# Values estimated by a neural network (not calculations)

We ran ML-r2SCAN meta-GGA on trigonal C7Nb7P7Sc8Si3 (No. 147) and found that its free-carrier plasma frequency is 2.3 eV.